The following values are all machine-learning estimates of the named functional's results, rather than calculations or measurements. Some random noise has been added.

Question: For an extra Sc atom between lattice sites bound to the BeV cluster in silicon (remark: all defects neutral), what is the interstitial-to-cluster binding energy in surrogate HSE06? Answer: 4.1 eV.
We report the surrogate HSE06 neutral complex binding energy for the first-neighbour pair formed by a substitutional Hf atom and a single Mn atom replacing Ge in Ge as 1.2 eV.
For the binding energy for substitutional Li on the Si site and a single W atom replacing Si in adjacent positions in the Si (Fd-3m) lattice (remark: all defects neutral), the surrogate HSE06 value is 2.2 eV.
In this work, the stepwise interstitial binding energy for germanium containing one Zr atom in an interstitial position attached to a single BV defect (remark: all defects neutral) at the surrogate HSE06 level is about 4.0 eV.
With exchange and correlation described by surrogate HSE06, the interstitial trapping energy (energy before capture minus energy after, neutral charge states throughout) for a vacancy decorated with one C on adjacent substitutional sites in germanium after capturing an interstitial Ni atom is about 3.51 eV.
According to surrogate HSE06, the neutral-state binding energy for a pair of adjacent defects in SiGe comprising an extra Al atom between lattice sites and a single Li interstitial equals 0.6 eV.
Applied to the nearest-neighbour configuration of the N_i defect and one Be atom in place of a host Ge atom in SiGe, surrogate HSE06 gives the neutral-pair binding energy (positive when the pair is more stable than its separate neutral parts) as about 2.4 eV.
The short answer is that the surrogate HSE06 stepwise interstitial binding energy for an interstitial Na atom trapped by a monovacancy with three Si substituted in its first shell in Ge (remark: all defects neutral) is 1.2 eV.
The surrogate HSE06 neutral binding energy (referenced to the two isolated neutral defects, positive if pairing is favoured) for a complex of substitutional Pt on the Ge site and Ti on a host lattice site at nearest-neighbour separation in germanium is 0.97 eV.
Q: What is the surrogate HSE06 neutral-state binding energy for the nearest-neighbour configuration of Re on the Ge sublattice and Sc substituting for Si in SiGe (F-43m)? A: 1.40 eV.
In this work, the pair binding energy for a complex of Sn on a host lattice site and Fe occupying one Ge site at nearest-neighbour separation in Ge (remark: all defects neutral) at the surrogate HSE06 level is about 0.2 eV.
Density functional theory with surrogate HSE06 puts the binding energy (cost of moving the two defects far apart, all species neutral) for the 1NN complex of the Pd interstitial with vanadium at an interstitial site in Si (Fd-3m) at 1.1 eV.
In the surrogate HSE06 description of a dopant-vacancy complex of composition GaV in silicon after capturing the Na interstitial (remark: all defects neutral), the incremental interstitial binding energy is 2.2 eV.
Next is a vacancy with one Bi on neighbouring lattice sites in Ge after capturing the Cr interstitial, where surrogate HSE06 puts the trapping energy (energy released when the neutral cluster binds one more neutral interstitial) at 1.97 eV.
Modelling a defect pair in Ge (Fd-3m) with Zr on the Ge sublattice next to a single F interstitial (remark: all defects neutral) with surrogate HSE06, one finds that the defect-pair binding energy is 2.0 eV.
The table lists the surrogate HSE06 stepwise interstitial binding energy for the complex formed when an interstitial Hf atom joins a dopant-vacancy complex of composition Zn2V in silicon (remark: all defects neutral) as 3.1 eV.
The surrogate HSE06 number for the defect-pair binding energy (all species neutral, positive for attraction) of one Sr atom in place of a host Ge atom as a nearest neighbour of O at a site normally held by Ge in SiGe, ordered as zinc blende (the real alloy is random) is 3.3 eV.
